Learned estimates of DFT results for known or invented materials (not calculations).

Crystal, Symmetry, Case, Theory, Remark, (+/0) thermodynamic transition level above the valence band edge [eV]
tetragonal ZnSr2F6, "I4/mmm, No. 139", O-for-F substitution, ML-r²SCAN with HSE06 band edges, further charges may be stable, 0.87
tetragonal AgCuHgSiSe4, "I-4, No. 82", Cl-for-Se substitution, ML-DD-RSH-CAM, further charges may be stable, 1.07